Estimated by a model fitted to DFT

Crystal & Space group & System & Theory & Remark & Result \\
\hline
o-hafnium(IV) oxide & Pca2$_1$, no. 29 & Ta–W defect pair (Ta$_{Hf}$–W$_{Hf}$) & ML-predicted HSE & shallow levels aren't counted & trap level E$_t$ − E$_v$ (7-/8-) 5.88 eV \\
4H-carborundum & - & Ag–F defect pair (Ag$_{Si}$–F$_{C}$) & estimated HSE & shallow levels aren't counted & trap level E$_t$ − E$_v$ (1+/0) 1.11 eV \\